Machine-learning estimates for possibly hypothetical materials (not calculations):

Task: estimate the ML-r2SCAN, quasi-harmonic to first order result for BaSrNiGe4 in F-43m.
Answer: r2SCAN-calculated average linear thermal expansivity at T = 300 K 18 ×10⁻⁶ K⁻¹